# Approximate values from a learned model for real and hypothetical materials (not first-principles results)

interface of Si1−xGex (x = 0.65625) with Al0.0625Ga0.9375As0.5P0.5 grown on GaP(110) by ML-HSE06 + SOC (remark: this method failed a lab check) → hole barrier from the first layer into the second 0.61 eV
interface of In0.625Ga0.375As0.9375Sb0.0625 with In0.1875Ga0.8125As0.1875Sb0.8125 grown on In0.75Ga0.25As(001) by ML-HSE06 + SOC (remark: this method failed a lab check) → hole barrier from the first layer into the second -0.56 eV
interface of InAs1−xPx (x = 0.8125) with In0.5625Ga0.4375P0.375Sb0.625 grown on InP(001) by ML-HSE06 + SOC (remark: this method failed a lab check) → hole barrier from the first layer into the second -0.91 eV
interface of AlAs with CdS1−xTex (x = 0.3125) grown on MgS0.6875Se0.3125(110) by ML-HSE06 + SOC (remark: this method failed a lab check) → hole barrier from the first layer into the second 0.04 eV
AlP0.4375Sb0.5625/In0.25Al0.75As on InP(001) by ML-HSE06 + SOC (remark: this method failed a lab check) → hole barrier from the first layer into the second 0.28 eV
interface of In0.3125Ga0.6875As0.1875Sb0.8125 with AlAs1−xSbx (x = 0.625) grown on AlAs0.3125Sb0.6875(001) by ML-HSE06 + SOC (remark: this method failed a lab check) → hole barrier from the first layer into the second 0.68 eV
interface of In0.5Al0.4375Ga0.0625P with In0.4375Al0.4375Ga0.125P grown on In0.25Ga0.75As(001) by ML-HSE06 + SOC (remark: this method failed a lab check) → hole barrier from the first layer into the second -0.03 eV
interface of Si1−xSnx (x = 0.09375) with Si1−xGex (x = 0.28125) grown on Si0.90625Sn0.09375(110) by ML-HSE06 + SOC (remark: this method failed a lab check) → hole barrier from the first layer into the second 0.03 eV
Hg0.6875Cd0.0625Mg0.25S0.6875Te0.3125/In0.25Al0.6875Ga0.0625As on InSb(110) by ML-HSE06 + SOC (remark: this method failed a lab check) → hole barrier from the first layer into the second -0.31 eV
interface of InAs with In0.875Ga0.125As0.25P0.75 grown on InP(001) by ML-HSE06 + SOC (remark: this method failed a lab check) → hole barrier from the first layer into the second 0.44 eV
interface of In0.0625Al0.9375As0.1875Sb0.8125 with In0.0625Al0.625Ga0.3125Sb grown on GaSb(001) by ML-HSE06 + SOC (remark: this method failed a lab check) → hole barrier from the first layer into the second -0.26 eV
interface of AlAs with GaAs0.125P0.625Sb0.25 grown on Al0.4375Ga0.5625As(001) by ML-HSE06 + SOC (remark: this method failed a lab check) → hole barrier from the first layer into the second -0.69 eV
interface of In0.5Al0.3125Ga0.1875As with InxGa1−xP (x = 0.3125) grown on Ge(110) by ML-HSE06 + SOC (remark: this method failed a lab check) → hole barrier from the first layer into the second 0.49 eV
interface of InxGa1−xSb (x = 0.4375) with In0.5Al0.5As0.9375Sb0.0625 grown on GaSb(001) by ML-HSE06 + SOC (remark: this method failed a lab check) → hole barrier from the first layer into the second 0.78 eV
interface of InP1−xSbx (x = 0.1875) with InxGa1−xSb (x = 0.0625) grown on InP(110) by ML-HSE06 + SOC (remark: this method failed a lab check) → hole barrier from the first layer into the second -0.84 eV
interface of Si1−xGex (x = 0.90625) with Si1−xGex (x = 0.78125) grown on Si(110) by ML-HSE06 + SOC (remark: this method failed a lab check) → hole barrier from the first layer into the second 0.15 eV